2L-MgIn2Se4 by ML-r²SCAN+rVV10 (remark: this method failed a lab check) -> separation work 0.256 J/m²
BaAg3Bi2 (C2/m, #12) by ML-r²SCAN+rVV10 -> plasma energy ħω_p 2.69 eV
a-SiO2/a-HfO2 heterostructure with a ternary oxide interlayer of 75 cation% Yb and 25 cation% Ti by ML-r²SCAN (remark: a learned potential made the glass; this method failed a lab check; the HfO2 is largely crystalline) -> threshold voltage shift ΔV_th -0.153 V
amorphous Ga0.8Nb0.2O1.7/1L MoS2 stack by ML-r²SCAN with hybrid band edges (remark: a learned potential made the glass; this method failed a lab check) -> electron tunneling barrier 0.80 eV
Ba2ZnBiSb (Cmc2_1, #36), zinc antisite on the bismuth site, in the growth that favours it most by ML-r²SCAN with HSE06 band edges (remark: further charges may be stable) -> formation energy (E_F = E_g/2) 1.48 eV
Zn2Si2SbAs3 (C2), Li on Zn's site by ML-r²SCAN with HSE06 band edges (remark: further charges may be stable) -> ε(0/-) − E_v 0.02 eV
GeAsS (Pnna, #52), interstitial copper by an ML model of the study of a defect (r²SCAN+rVV10, against HSE06's band edges) (remark: further charges may be stable) -> formation energy of the defect with the Fermi level at mid-gap, under growth conditions that favour it 0.92 eV
nickel diselenide (NiSe2) (Cmc2_1, #36) by ML-r²SCAN -> resistivity ρ at 300 K 53 micro-ohm cm